Machine-learning estimates, not calculations

Bi2Te2S(0001) [R-3m] on a ZrO2(101) [P42/nmc] substrate by surrogate r²SCAN+rVV10 → interface separation energy 0.32 J/m^2
TiO2(101) [I41/amd] on a CuBS2(101) [I-42d] substrate by surrogate r²SCAN+rVV10 → interface separation energy 0.78 J/m^2
ZrTe(11-20) [P-6m2] on a MgAl2Se4(0001) [R-3m] substrate by surrogate r²SCAN+rVV10 (remark: this method failed a lab check: work of separation) → interface separation energy 0.34 J/m^2
WSe2(0001) [P63/mmc] on a CuAlO2(01-12) [R-3m] substrate by surrogate r²SCAN+rVV10 → interface separation energy 0.4 J/m^2
NbPd3(101) [I4/mmm] on a ZrPtGe(100) [Pnma] substrate by surrogate r²SCAN+rVV10 → interface separation energy 4.15 J/m^2
RbDyS2(11-20) [R-3m] on a Bi2O2Se(101) [I4/mmm] substrate by surrogate r²SCAN+rVV10 → interface separation energy 0.82 J/m^2
MnPt(001) [P4/mmm] on a Ca4As2O(001) [I4/mmm] substrate by surrogate r²SCAN+rVV10 (remark: this method failed a lab check: work of separation) → interface separation energy 1.49 J/m^2
AlF3(0001) [R-3c] on a BN(0001) [P63/mmc] substrate by surrogate r²SCAN+rVV10 → interface separation energy 0.15 J/m^2
Au(001) on TaSi2(0001) (C40 structure) by surrogate r²SCAN+rVV10 (remark: this method has passed no lab check, and failed one on pairs that react) → work of interfacial separation per unit area 2.96 J/m^2
TmAu(110) [Pm-3m] on an AlB2(10-12) [P6/mmm] substrate by surrogate r²SCAN+rVV10 → interface separation energy 2.71 J/m^2
P63/mmc NiSb(10-11) on F-43m CdSe(100) by surrogate r²SCAN+rVV10 (remark: this method failed a lab check: work of separation) → interface separation energy 1.19 J/m^2
MoSi2(001) [I4/mmm] on a La2SiO5(010) [P21/c] substrate by surrogate r²SCAN+rVV10 (remark: this method failed a lab check: work of separation) → interface separation energy 1.36 J/m^2
Hf(10-10) [P63/mmc] on a Ta2N(10-10) [P-31m] substrate by surrogate r²SCAN+rVV10 → interface separation energy 4.26 J/m^2
TiAl3(112) [I4/mmm] on a La(111) [Fm-3m] substrate by surrogate r²SCAN+rVV10 → interface separation energy 2.21 J/m^2
P63/mmc Ti3SiC2(0001) on Fm-3m HfN(100) by surrogate r²SCAN+rVV10 → interface separation energy 2.95 J/m^2
Zr3AlN(021) [Cmcm] on a CdS(10-10) [P63mc] substrate by surrogate r²SCAN+rVV10 (remark: this method failed a lab check: work of separation) → interface separation energy 2 J/m^2